Predictions of a model fitted to DFT

| Crystal | Space group | Case | Method | Remark | Result |
|---|---|---|---|---|---|
| Ge–Sb–S glass (16 at.% Ge, 37 at.% Sb and 47 at.% S) | - | - | ML-r2SCAN+rVV10 | a learned potential made the glass | mass density 4.26 g/cm3 |
| LaSe | Fm3̄m | Se vacancy migration, path: the easiest | ML-r2SCAN on a learned potential's paths | - | E_mig 2.06 eV |
| InGaMg₃ | Cmcm | - | ML-r2SCAN meta-GGA | - | rigidity modulus 19.6 GPa |
| ScRh contact to AlGaSb₂ (001) | - | - | ML-r2SCAN with HSE06 band edges | this method failed a lab check | n-type SBH 0.39 eV |